Estimated by a model fitted to DFT

With ML-predicted r²SCAN+rVV10, we obtain for Fm-3m Li2Se (110) grown on R-3m AgScO2 (01-12) a work of separation of 0.65 J/m².
Calculations on Pnnm PtGe2 (101) grown on P6_3/mmc Mo2GaC (10-10) with ML-predicted r²SCAN+rVV10 yield a work of separation of 2.02 J/m².
With ML-predicted r²SCAN+rVV10, we obtain for Im-3m Fe (111) grown on R-3m B6As (0001) (remark: this method failed a lab check: work of separation) a work of separation of 3.35 J/m².
With ML-predicted r²SCAN+rVV10, we obtain for P-62m TaN (10-11) grown on P6/mmm LaGa2 (0001) a work of separation of 2.45 J/m².